Learned estimates of DFT results for known or invented materials:

With ML-r2SCAN, we obtain for La4Sc6Zn5Te8S12 (Pna2_1) a maximum longitudinal phonon frequency at the Gamma point of 363 cm-1.
Calculations on YRhO3 (Pnma) with ML-r2SCAN+U yield a maximum longitudinal phonon frequency at the Gamma point of 656 cm-1.
With ML-r2SCAN, we obtain for CaBi2ZrS6 (C2/c) a maximum longitudinal phonon frequency at the Gamma point of 347 cm-1.
With ML-r2SCAN, we obtain for Ba2NbSi6N11 (Cm) a maximum longitudinal phonon frequency at the Gamma point of 1143 cm-1.